formula & space group & system & theory & remark & result \\
\hline
Ag2Al3Cl2La6Nb2 & P3, no. 143 & - & ML-r²SCAN & - & formation energy -0.7 eV/atom \\
Ag2CdSe3SiTe & Cm, no. 8 & bromine dopant on a selenium site & ML-r2SCAN+rVV10 with HSE06 band edges & further charges may be stable & transition level ε(+1/0) measured from the VBM 1.1 eV \\